Output of a DFT surrogate for materials that may not exist.

formula  symmetry  case  method  remark  result
AuCuK6O4(112)  P2_1/c  -  ML-r2SCAN+rVV10  -  surface energy 0.49 J/m²
Fm-3m Au(100) on P-3m1 SnS2(0001)  -  -  ML-r2SCAN+rVV10 with HSE06 band edges  this method failed a lab check  n-type SBH 0.29 eV
FePt4  I4/m  -  ML-DFT (r2SCAN)  -  plasma energy 4.15 eV
SrTiN2  P4/nmm  Li on Sr's site  ML-r2SCAN with HSE06 band edges  further charges may be stable  charge-state transition level (0/−1) referenced to the VBM 0.00 eV